Estimates, from a fitted model

Columns: ML-estimated energy gap [eV]; ML-estimated Debye temperature [K]; ML-estimated formation enthalpy [eV atom⁻¹]; ML-estimated volume per atom [Å³]; ML-estimated total thermal conductivity [W/(m K)]
Cs2SnBr0.8Cl5.2: 4.14, 131, -1.8, 31.5, 0.63
BiIn2GaTe6: 0.66, 160, -0.35, 33.1, 0.53
K5.95Li0.05Zn3B4O12: 4.32, 340, -2.3, 14.36, 1.98
RbFeTe2O6: 2.56, 263, -1.5, 16.27, 1.59
Hf2B2O7 [Fd-3m, #227]: 5.56, 621, -3.3, 9.70, 4.76
Sn0.2Pb1.8SeS [Fm-3m, #225]: 0.21, 178, -0.49, 27.3, 1.09
Mn2CdO4: 1.92, 429, -1.9, 11.75, 4.10
K3Bi0.36Sb1.64Br9 [P-3m1, #164]: 2.39, 138, -1.2, 36.0, 0.353
KCdC0.95Sr0.05O3F: 5.21, 325, -2.0, 14.50, 1.84
Rb3Pt2Cl7: 1.95, 140, -1.5, 30.1, 0.77
Ta2Bi2PbO9: 3.21, 335, -2.2, 13.85, 1.32
Sc2TeSe4: 1.07, 229, -1.3, 24.9, 1.35
NiPC2O8: 4.63, 454, -1.7, 12.18, 3.97
Y2Fe4O8.91C0.09 [Pbam, #55]: 1.92, 538, -2.5, 11.67, 5.3
Ba2GaAgTe4: 1.21, 172, -1.2, 33.4, 0.63
Sn2SbO1.17Se0.83I3 [Cmcm, #63]: 1.51, 136, -0.69, 32.1, 0.52
Cs4CdI6: 4.22, 95.7, -1.5, 48.4, 0.368
Lu3BiTeCl10: 2.67, 162, -1.9, 28.5, 0.86
Si4P4Os: 1.78, 541, -0.45, 16.57, 10.5
Na4CdP2: 1.52, 272, -0.44, 26.6, 2.09
FeGa2.53Al0.47: 0.35, 409, -0.23, 15.70, 4.01
K2Na0.8Li0.2BP2: 2.27, 248, -0.50, 26.8, 1.56
Li6Ag4BrN3: 1.63, 293, -0.40, 14.57, 1.61
K2Hg3Se4: 1.86, 137, -0.67, 28.9, 0.427
Li2Cr2S7: 1.35, 338, -0.9, 18.16, 1.97
Mn0.6Ga2Co0.4O4 [Fd-3m, #227]: 3.26, 530, -2.2, 10.69, 5.4
In1.64Cu0.36Se2.65: 1.13, 198, -0.60, 27.0, 2.31
Rb4Ho3SbS8: 2.69, 232, -1.8, 27.6, 0.94
Al2Cu2O7: 1.90, 557, -1.8, 10.81, 8.7
Ag3Ta3(BO6)2: 3.47, 342, -2.3, 11.93, 1.50
Sb2Pd4O9: 1.55, 386, -1.1, 11.98, 10.3
Bi4Ge0.41Ti2.59O12: 3.52, 337, -2.2, 13.54, 1.39